Output of a DFT surrogate for possibly hypothetical materials.

With ML-r²SCAN, we obtain for Y6WO12 [R-3] (remark: without LO-TO splitting) a highest Γ-point phonon frequency of 799 1/cm.